Estimates for ideal, clean interfaces

a V₃S(110)/LiGa(100) junction was studied in surrogate r2SCAN+rVV10, where its separation work equals 2.16 J m-2.
Within surrogate r2SCAN+rVV10, a Sb(0001)/KPrO₂(101̄4) junction (remark: this method failed a lab check: work of separation) is found to have a separation work of 0.35 J m-2.